{"formula": "Ca3Mg9Rh2", "sg": "Immm, #71", "xc": "ML-r²SCAN", "bulk elastic modulus [GPa]": 41}
{"formula": "ScPdSb", "sg": "F-43m, #216", "xc": "ML-r²SCAN", "shear modulus [GPa]": 52}
{"formula": "crystalline Ti3Y gate electrode on a-HfO2", "xc": "ML-r²SCAN", "remark": "a learned potential made the glass; this method failed a lab check", "EWF [eV]": 3.4}
{"formula": "Mo", "case": "dilute Ca solute", "xc": "ML-r²SCAN", "impurity solution energy relative to its pure element [eV]": 2.9}
{"formula": "film of La2O3(0001) (P-3m1) on YP(100) (Fm-3m)", "xc": "ML-r²SCAN+rVV10", "remark": "this method failed a lab check", "work per unit area to separate the interface into two free surfaces [J/m^2]": 1.1}
{"formula": "MgI2(0001) (P-3m1)/BaTiO3(100) (P4mm), lattice match 2", "xc": "ML-r²SCAN+rVV10 with HSE06 band edges", "hole barrier from MgI2 into BaTiO3 [eV]": 0.5}
{"formula": "1L-GaS supported on Bi(01-12)", "xc": "ML-r²SCAN+rVV10 with HSE06 band edges", "remark": "this method failed a lab check", "Φ_Bn [eV]": 0.6}
{"formula": "BaLaNiPtGe2N2 (111) surface", "sg": "Pmm2, #25", "xc": "ML-r²SCAN", "r2SCAN-calculated adsorption energy E_ads for OH [eV]": -1.2}
{"formula": "Np2Al3Si4Rh11", "sg": "P4/mmm, #123", "xc": "ML-r²SCAN", "bulk elastic modulus [GPa]": 195}
{"formula": "Bi2OS2(001) (P4/nmm)/LaYO3(001) (Pnma), lattice match 2", "xc": "ML-r²SCAN+rVV10 with HSE06 band edges", "hole barrier from Bi2OS2 into LaYO3 [eV]": 1.4}
{"formula": "Sc8Ni2Ru", "sg": "C2/m, #12", "xc": "ML-r²SCAN", "intraband plasma frequency [eV]": 1.8}
{"formula": "Fm-3m Au(111) on R-3m RbDyS2(10-14)", "xc": "ML-r²SCAN+rVV10", "remark": "this method failed a lab check", "work per unit area to separate the interface into two free surfaces [J/m^2]": 0.8}
{"formula": "CsMoReO7", "sg": "Cc, #9", "xc": "ML-r²SCAN+U", "estimated energy band gap [eV]": 3.3}
{"formula": "WSnO4 (001) surface", "sg": "Cmcm, #63", "case": "from the bulk band edges", "xc": "ML-r²SCAN+U", "VBM depth below vacuum [eV]": 6.3}
{"formula": "MgTi(PO4)2", "sg": "Fm-3m", "xc": "ML-r²SCAN", "shear modulus [GPa]": 82}
{"formula": "Bi(0001) in contact with fluorite-structured CaF2(110)", "xc": "ML-r²SCAN+rVV10", "remark": "this method failed a lab check", "reversible work per unit area to separate the interface into two free surfaces [J/m^2]": 0.2}
{"formula": "CaCu3Ti4O12", "sg": "R3, #146", "xc": "ML-r²SCAN+U, with HSE06's ε∞", "static dielectric constant": 83}
{"formula": "ZrRh3(100) (Pm-3m) contact on GaN(0001)A (P63mc)", "xc": "ML-r²SCAN+rVV10 with HSE06 band edges", "remark": "this method failed a lab check", "Φ_Bn [eV]": 1.5}
{"formula": "Cr2AsS (20-21) surface", "sg": "P-6m2, #187", "xc": "ML-r²SCAN", "surface energy [J/m^2]": 1.1}
{"formula": "NbBr", "sg": "R-3m", "case": "(0001) surface", "xc": "ML-RPBE", "carbon adsorption energy calculated with the RPBE functional [eV]": 4.2}
{"formula": "LaAlTeO6", "sg": "P312", "xc": "ML-r²SCAN+rVV10", "estimated energy band gap [eV]": 4.4}
{"formula": "BaLa2PdO5", "sg": "P4/mbm", "case": "Yb on La's site", "xc": "an ML model of the study of a defect (r²SCAN+rVV10, against HSE06's band edges, with one trapped carrier's self-interaction removed)", "remark": "further charges may be stable", "ΔH_f of the defect at E_F = E_VBM + E_g/2 in its most favorable growth limit [eV]": 0.2}
{"formula": "In2Ga2TeSe4S", "sg": "R3", "xc": "ML-r²SCAN+rVV10", "orientation-averaged linear expansion coefficient α(300 K) [10⁻⁶/K]": 9}
{"formula": "Ca(111) in contact with rutile-structured MgF2(101)", "xc": "ML-r²SCAN+rVV10", "remark": "this method failed a lab check", "reversible work per unit area to separate the interface into two free surfaces [J/m^2]": 0.8}